Properties predicted by machine learning for materials that may not exist (not calculations).

orthorhombic Ga2AlN3 (#44), substitutional Mg impurity at the Ga site (MgGa); ML-r2SCAN with HSE06 band edges (remark: further charges may be stable); transition level above valence band (0/-1) 0.63 eV
(01-12)-oriented rhombohedral CsSn2(AsO4)3 surface (#167); ML-r²SCAN; surface energy 0.86 J/m²